Surrogate-model predictions

L21 Co2FeAl(111) on trigonal BaZnO2(10-10) was studied in ML-estimated r2SCAN+rVV10 (remark: this method failed a lab check: work of separation), where its work of separation W_sep equals 2.05 J m⁻².
hexagonal Hf5Al3N(0001) on hexagonal Hf2S(10-10) was studied in ML-estimated r2SCAN+rVV10, where its work of separation W_sep equals 2.89 J m⁻².